ML-r2SCAN meta-GGA gives Sc5Os2O12 in C2/m a hole mass of 6.7 m_e.

ML-r²SCAN+rVV10 gives K3ClF2 in Immm a hole mass of 3.6 m_e.

ML-r²SCAN+U predicts that CaNi(SO4)2 in C2/c has a hole mass of 5.9 m_e.

ML-r2SCAN meta-GGA predicts that InMo4Te4Se4 in F-43m has a hole mass of 6.1 m_e.